Machine-learning estimates, not calculations

The 1NN complex of a single Li interstitial with one Fe atom in an interstitial position in rhombohedral LaAlO3 was studied in ML-predicted HSE06 (remark: shallow levels aren't counted), where its ε(+4/+3) above the valence band maximum equals 1.25 eV.

One In atom in place of a host Al atom as a nearest neighbour of a single Ga atom replacing Al in wurtzite AlN was studied in ML-HSE06, where its binding energy of the complex formed via Ga_Al(0) + In_Al(0) → Ga_Al–In_Al(0) equals -0.01 eV.